Neural-network predictions for real and hypothetical materials (not calculations)

At the ML-r2SCAN+rVV10 with HSE06 band edges level, ZnPdF₆(11-20) on La₂Sn₂O₇(100) shows a hole barrier from ZnPdF₆ into La₂Sn₂O₇ of -2.1 eV.
According to ML-r2SCAN+rVV10 with HSE06 band edges, BeO(11-20) on Y₃Al₅O₁₂(110) has a hole barrier from BeO into Y₃Al₅O₁₂ of -0.4 eV.
According to ML-r2SCAN+rVV10 with HSE06 band edges, NaBr(100) on InP(111)B, lattice match 2 has a hole barrier from NaBr into InP of -2.4 eV.
At the ML-r2SCAN+rVV10 with HSE06 band edges level, Pnma PbCl2(001) on P63/m Si3N4(10-10) shows a hole barrier from PbCl₂ into Si₃N₄ of -1.0 eV.
At the ML-r2SCAN+rVV10 with HSE06 band edges level, ZnTe(111)B on Bi₂O₂Se(101), lattice match 2 shows a hole barrier from ZnTe into Bi₂O₂Se of 0.8 eV.
At the ML-r2SCAN+rVV10 with HSE06 band edges level, R-3c FeBO3(10-14) on Fd-3m Ge(100) shows a hole barrier from FeBO₃ into Ge of -2.9 eV.
According to ML-r2SCAN+rVV10 with HSE06 band edges, NaBr(100) on CsAgO(101), lattice match 2 has a hole barrier from NaBr into CsAgO of -1.9 eV.
At the ML-r2SCAN+rVV10 with HSE06 band edges level, CdBr₂(0001) on BaSe(100) shows a hole barrier from CdBr₂ into BaSe of -3.0 eV.
According to ML-r2SCAN+rVV10 with HSE06 band edges, Pna21 BiInO3(110) on F-43m AlSb(110) has a hole barrier from BiInO₃ into AlSb of -2.1 eV.
At the ML-r2SCAN+rVV10 with HSE06 band edges level, RbNdS₂(10-14) on MoSe₂(0001) (remark: 4f levels left out) shows a hole barrier from RbNdS₂ into MoSe₂ of -0.1 eV.
At the ML-r2SCAN+rVV10 with HSE06 band edges level, hexagonal ZnS(10-10) [4H polytype] on RbYS₂(10-14) shows a hole barrier from ZnS into RbYS₂ of 0.0 eV.
According to ML-r2SCAN+rVV10 with HSE06 band edges, Fm-3m NaF(100) on Pnma Sr2Si(100) has a hole barrier from NaF into Sr₂Si of -6.7 eV.
According to ML-r2SCAN+rVV10 with HSE06 band edges, rhombohedral SnTe(11-20) on MgS(100) has a hole barrier from SnTe into MgS of 1.6 eV.
According to ML-r2SCAN+rVV10 with HSE06 band edges, LiI(111) on MgB₇(001) has a hole barrier from LiI into MgB₇ of -1.4 eV.
At the ML-r2SCAN+rVV10 with HSE06 band edges level, LaGaO₃(100) on Ge(100), lattice match 2 shows a hole barrier from LaGaO₃ into Ge of -4.1 eV.
According to ML-r2SCAN+rVV10 with HSE06 band edges, Sr₂SnS₄(010) on ZnPdF₆(01-12) has a hole barrier from Sr₂SnS₄ into ZnPdF₆ of 2.8 eV.
According to ML-r2SCAN+rVV10 with HSE06 band edges, La₂Pd₂O₅(100) on NiO(100) has a hole barrier from La₂Pd₂O₅ into NiO of -0.2 eV.
According to ML-r2SCAN+rVV10 with HSE06 band edges, KBr(110) on LaTaO₄(001), lattice match 2 has a hole barrier from KBr into LaTaO₄ of 0.2 eV.
At the ML-r2SCAN+rVV10 with HSE06 band edges level, I4/mmm PbF4(001) on P63/mmc WSe2(0001) shows a hole barrier from PbF₄ into WSe₂ of -3.7 eV.
According to ML-r2SCAN+rVV10 with HSE06 band edges, Sr₂TiO₄(001) on CrCl₃(0001) has a hole barrier from Sr₂TiO₄ into CrCl₃ of 2.5 eV.
According to ML-r2SCAN+rVV10 with HSE06 band edges, AlSb(110) on CuFeO₂(01-12) has a hole barrier from AlSb into CuFeO₂ of 0.9 eV.
At the ML-r2SCAN+rVV10 with HSE06 band edges level, GeAsSe(001) on Ca₃GeO(121) shows a hole barrier from GeAsSe into Ca₃GeO of -1.6 eV.
At the ML-r2SCAN+rVV10 with HSE06 band edges level, Bi₁₂SiO₂₀(110) on ZnP₂(001) shows a hole barrier from Bi₁₂SiO₂₀ into ZnP₂ of -1.4 eV.
According to ML-r2SCAN+rVV10 with HSE06 band edges, Ba₄Sb₂O(101) on InSe(0001) [P6₃/mmc], lattice match 2 has a hole barrier from Ba₄Sb₂O into InSe of 1.2 eV.